These calculated values have been blurred a little, so none is exact

Task: estimate the approximate HSE06 result for N_O with a neighbouring V_O [+1] in rock-salt MgO.
Answer: kinetic barrier to long-range diffusion (in all three dimensions) 2.55 eV

Task: estimate the approximate r2SCAN result for migration of interstitial H in BN (space group P63/mmc) (hexagonal, charge -1).
Answer: kinetic barrier to long-range diffusion (within the (0 0 1) plane) 0.46 eV

Task: estimate the approximate r2SCAN result for Co_Ni–V_Ni pair in orthorhombic NiSi.
Answer: migration barrier (along [0 1 0]) 2.7 eV

Task: estimate the approximate r2SCAN result for In(i) in the +1 charge state in SiC (space group P63mc) (4H).
Answer: migration barrier (within the (0 0 1) plane) 3.38 eV